{"compound": "AlCu2RhSc4", "space_group": "R-3m, #166", "system": "neutral Al vacancy, Al-rich growth conditions", "method": "ML-r2SCAN meta-GGA", "Δμ_tot [μB]": 0.00}
{"compound": "V5Te6", "space_group": "P-3m1, #164", "system": "neutral Te vacancy, Te-rich growth conditions", "method": "ML-r2SCAN+rVV10", "Δμ_tot [μB]": 1.59}